- InGeO3 (space group P-31m), interstitial Tb, in the growth that favours it most: ML-r²SCAN with HSE06 band edges (remark: further charges may be stable) E_form (EF at midgap) 1.58 eV
- PIr2Sn2 (space group P4/nmm): ML-r²SCAN predicted band gap 0.00 eV
- Pm-3m TbZn(110) on F-43m GaAs(110): ML-r²SCAN+rVV10 with HSE06 band edges (remark: this method failed a lab check; 4f levels left out) Schottky barrier height for electrons 0.52 eV
- Al2O3 (space group R-3c), vanadium atom occupying an Al lattice site: ML-HSE (remark: further charges may be stable) E(1+/0) - E_VBM 2.65 eV
- film of crystalline Ga3Zr on a-Al2O3: ML-r²SCAN (remark: a learned potential made the glass) unrelaxed Wad 1.07 J/m^2
- Pb7ScSn8Te16 (space group C2/m): ML-r²SCAN+rVV10 B0 44.0 GPa
- TlGeBr3 (space group Pna21): ML-r²SCAN and r²SCAN+rVV10 high-frequency dielectric constant ε∞ 4.98
- RbGeIO6 (space group P6322), (0001) surface, from the bulk band edges: ML-HSE VBM depth below vacuum 5.77 eV
- amorphous Hf-Zr-O (cation ratio Hf:Zr = 80:20): ML-r²SCAN+rVV10 (remark: a learned potential made the glass) elastic modulus (E) 149 GPa
- Rh6IrAg2 (space group P-3m1): ML-r²SCAN bare plasma frequency ωpl 5.54 eV
- amorphous C47H53 at 1.680 g/cm³: ML-r²SCAN+rVV10 (remark: a learned potential made the glass) elastic modulus (E) 80 GPa
- Th6MnTl2 (space group P-62m), (10-11) surface: ML-GGA-PBEsol surface energy 1.23 J/m^2
- HfTh5Se6 (space group P63/mcm), (11-22) surface: ML-r²SCAN electron work function 3.03 eV
- AgBi2Se3Cl (space group P21/m), Y atom occupying an Ag lattice site, in the growth that favours it most: ML-r²SCAN+rVV10 with HSE06 band edges (remark: further charges may be stable) E_form (EF at midgap) 0.71 eV
- pyrite-type RuTe2(100) with a tetragonal K2MgH4(001) overlayer: ML-r²SCAN+rVV10 with HSE06 band edges VBM of K2MgH4 relative to RuTe2 0.27 eV
- amorphous hafnium calcium boron oxynitride (Hf0.55Ca0.33B0.12O0.926N0.456): ML-r²SCAN+rVV10 (remark: a learned potential made the glass) mass density 6.81 g/cm³
- Y2Zr3Si4 (space group P21/c), (110) surface: ML-r²SCAN+rVV10 surface energy 1.97 J/m^2
- InxGa1−xSb (x = 0.0625)/In0.875Al0.125As0.3125P0.6875 interface on InP(001): ML-HSE06 + spin-orbit coupling (remark: this method failed a lab check) VBM of In0.0625Ga0.9375Sb relative to In0.875Al0.125As0.3125P0.6875 1.21 eV
- GaAs1−xSbx (x = 0.9375)/InxAl1−xSb (x = 0.125) interface on GaSb(110): ML-HSE06 + spin-orbit coupling (remark: this method failed a lab check) VBM of GaAs0.0625Sb0.9375 relative to In0.125Al0.875Sb 0.28 eV
- amorphous Ta60Te17Ba17Ge6 oxide: ML-r²SCAN with HSE06's shift (remark: a learned potential made the glass; this method failed a lab check) predicted optical band gap (Tauc) 4.41 eV
- Si1−xGex (x = 0.125)/Si interface on Ge(001): ML-HSE06 + spin-orbit coupling (remark: this method failed a lab check) VBM of Si0.875Ge0.125 relative to Si 0.06 eV
- Ba3As14 (space group P21/c), As vacancy: ML-r²SCAN+rVV10 with HSE06 band edges (remark: further charges may be stable) E(0/1-) - E_VBM 0.92 eV
- La3PdSeI2F (space group Pmmn), (001) surface: ML-r²SCAN+rVV10 surface energy 0.15 J/m^2
- MgTiRuSi (space group F-43m): ML-r²SCAN hole eff. mass 0.85 m₀
- monoclinic Ga2O3(100)/rhombohedral SrZrN2(10-14): ML-r²SCAN+rVV10 (remark: this method failed a lab check) ideal work of separation (W_sep) 1.20 J/m^2
- CsLa6Ta11WO40 (space group P-1): ML-r²SCAN (remark: without LO-TO splitting) highest Γ-point phonon frequency 947 cm-1
- Tl3Sc2BTe6 (space group C2/m): ML-r²SCAN+rVV10 predicted band gap 0.14 eV
- Hf2Si on Ge(001): ML-r²SCAN areal energy density of the interface 0.79 J/m^2
- Hg0.6875Cd0.3125S0.6875Se0.3125/Hg0.375Cd0.625S0.0625Se0.9375 interface on GaSb(110): ML-HSE06 + spin-orbit coupling (remark: this method failed a lab check) CBM of Hg0.375Cd0.625S0.0625Se0.9375 relative to Hg0.6875Cd0.3125S0.6875Se0.3125 0.29 eV
- ordered Rb0.5Li3.5TcH2N4 (space group P6222): ML-r²SCAN predicted band gap 2.19 eV
- Ti2PbO6 (space group Immm), migration of the O vacancy, ion charge: -2, path: the easiest: ML-r²SCAN on a learned potential's paths barrier height for migration 0.79 eV
- CeV2Al2 (space group I4/mmm), (112) surface: ML-r²SCAN surface energy 1.55 J/m^2